Note: every value here is a machine-learned estimate of the named method's result; none was calculated or measured. Some random noise has been added.

Within ML-predicted HSE06, the binding energy (cost of moving the two defects far apart, all species neutral) for Se occupying one Ge site adjacent to a vacant lattice site in germanium comes to 2.3 eV.
Note that the ML-predicted HSE06 incremental interstitial binding energy for Ru at an interstitial site bound to a vacancy whose nearest neighbours include two Ga in Si (remark: all defects neutral) is 3.09 eV.
Note on silicon containing interstitial H attached to a single C3V defect: trapping energy (energy released when the neutral cluster binds one more neutral interstitial) with ML-predicted HSE06 is 3.3 eV.
For one Sr atom in place of a host Si atom directly beside Hf substituting for Ge in SiGe (F-43m), ML-predicted HSE06 gives the pair dissociation energy (energy needed to split the neutral pair into isolated neutral defects) as 2.46 eV.
When a monovacancy with three N substituted in its first shell in Si (remark: all defects neutral) is treated with ML-predicted HSE06, the overall binding energy is 7.4 eV.
For interstitial Ag held at a vacancy whose nearest neighbours include three Al in germanium, the neutral-interstitial binding energy at the ML-predicted HSE06 level of theory is about 3.2 eV.
